Within ML-r2SCAN meta-GGA, the Ge_In + In_Ge antisite pair in CuInGeS$_4$ (space group I-4) (charge: 0) is found to have a close anti-site pair energy of 0.81 eV.
La$_3$Zr on a ZrO$_2$ substrate was studied in ML-r2SCAN meta-GGA (remark: a learned potential made the glass), where its unrelaxed W$_{ad}$ equals 3.82 J/m^2.